Machine-learning estimates, not calculations

zinc selenide (110) with a Zr$_5$Te$_6$(11$\bar{2}$0) overlayer by ML-r2SCAN+rVV10 (remark: this method failed a lab check: work of separation) → interfacial work of separation 0.74 J/m^2
titanium diboride (10$\bar{1}$2) with a NbIr(110) overlayer by ML-r2SCAN+rVV10 → interfacial work of separation 4.77 J/m^2
sodium selenide (110) with a beryllium sulfide (110) overlayer by ML-r2SCAN+rVV10 → interfacial work of separation 0.61 J/m^2
manganese dioxide (110) with a boron subphosphide (10$\bar{1}$1) overlayer by ML-r2SCAN+rVV10 → interfacial work of separation 2.59 J/m^2
indium nitride (0001)B with a thallium hexachloroplatinate (111) overlayer by ML-r2SCAN+rVV10 → interfacial work of separation 0.84 J/m^2
molybdenum phosphide (0001) with a molybdenum diphosphide (021) overlayer by ML-r2SCAN+rVV10 → interfacial work of separation 4.13 J/m^2
hafnium(0001) on a nickel germanide (111) substrate by ML-r2SCAN+rVV10 (remark: this method has passed no lab check, and failed one on pairs that react) → interfacial work of separation 3.81 J/m^2
I4/mcm V5Si3(100) on Fm-3m Ir(100) by ML-r2SCAN+rVV10 → interfacial work of separation 6.04 J/m^2
nickel monoboride (111) with a ruthenium(0001) overlayer by ML-r2SCAN+rVV10 → interfacial work of separation 4.51 J/m^2
PdHg(110) with a lithium(111) overlayer by ML-r2SCAN+rVV10 → interfacial work of separation 2.02 J/m^2
chrome carbide (001) with a PdHg(110) overlayer by ML-r2SCAN+rVV10 → interfacial work of separation 2.74 J/m^2
LiC(101) with a HgCdTe$_2$(112) [zincblende (110)] overlayer by ML-r2SCAN+rVV10 → interfacial work of separation 0.27 J/m^2
strontium oxide (100) with a Ru$_5$Si$_3$(010) overlayer by ML-r2SCAN+rVV10 (remark: this method failed a lab check: work of separation) → interfacial work of separation 1.16 J/m^2
tin dioxide (100) with a Ti$_2$InN(0001) overlayer by ML-r2SCAN+rVV10 (remark: this method failed a lab check: work of separation) → interfacial work of separation 5.19 J/m^2
Sr$_4$As$_2$O(001) with a rhodium(100) overlayer by ML-r2SCAN+rVV10 (remark: this method failed a lab check: work of separation) → interfacial work of separation 1.89 J/m^2
strontium hydride chloride (001) with a niobium carbide (100) overlayer by ML-r2SCAN+rVV10 (remark: this method failed a lab check: work of separation) → interfacial work of separation 0.34 J/m^2